Machine-learning estimates, not calculations

According to estimated r2SCAN+rVV10, V(110) in contact with ZrC(001) (rock salt type) (remark: this method has passed no lab check, and failed one on pairs that react) has an interfacial cleavage energy of 3.95 J/m².